{"formula": "SrMgGa₅AuSe₃S₇", "sg": "P2₁, no. 4", "xc": "ML-r²SCAN", "frequency of the most intense IR-active phonon [cm^-1]": 310}
{"formula": "Cs₂NaYBr₆", "sg": "Fm-3m, no. 225", "xc": "ML-r2SCAN+rVV10", "energy separation between the two highest valence bands [eV]": 0.000}